Output of a DFT surrogate (not simulated directly).

Calculations on RuNiBaO₆ (C2) with ML-HSE06 yield an ε_inf of 6.70.
Calculations on Rb₂Te₂ (Pbam) with ML-r2SCAN and r2SCAN+rVV10 yield an ε_inf of 5.21.